Surrogate-model predictions

monoclinic HfO2 (P21/c), W at a site normally held by Hf paired with the Mn_i defect at nearest-neighbour distance by surrogate HSE06 (remark: shallow levels aren't counted) => transition level for -1/-2 relative to the VBM 5.01 eV
4H-SiC, extra K atom between lattice sites and Ga at a site normally held by Si side by side by ML-predicted HSE06 => neutral binding energy 3.59 eV